Machine-learning estimates, not calculations

| crystal | symmetry | system | functional | remark | (-3/-4) CTL above the VBM [eV] |
|---|---|---|---|---|---|
| HfO2 | Pca21 | hafnium-site iron paired with hafnium-site rhenium | surrogate HSE | shallow levels aren't counted | 5.26 |